Estimates, from a fitted model

Columns: ML-estimated coefficient of thermal conductivity [W/(cm K)]; ML-estimated melting point [K]; ML-estimated incompressibility [GPa]; ML-estimated mean atomic volume [Å³ per atom]; ML-estimated coefficient of thermal expansion [10⁻⁶/K]
K0.04Rb0.96Cd3H8Cl7O4 | 0.0089 609 21 16.85 24.4
ClNb3Se4 | 0.0229 1550 62 20.8 12.5
Si3SbI12Br3 | 0.00417 466 10 41.0 30.0
Ga0.78Al0.22N (P6_3mc) | 0.351 2268 200 11.24 4.1
MgSiAs0.4P1.6 | 0.101 1588 78 21.1 4.3
SmGeS3 | 0.0106 1377 58 22.2 12.4
KAg2I3 | 0.00187 634 13 36.0 33.9
SrAlAsSe | 0.0280 1613 51 26.3 11.9
Rb2V2H2O7 | 0.0122 715 25 15.06 27.0
Sr2Cu3TeSeO2 | 0.0148 1420 64 17.75 17.1
NaSnSbHIO4 | 0.0117 907 33 17.88 19.1
AsSb2BF12 | 0.0073 441 14 15.58 28.2
Ca4Cd24Si3Sn11 | 0.080 758 50 24.4 20.1
Zn0.07Cd0.93Se | 0.0417 1440 53 27.7 4.3
SrSiP2 | 0.056 1634 61 22.7 9.7
Zr0.74Ti0.26CoSb | 0.118 1845 130 18.16 8.6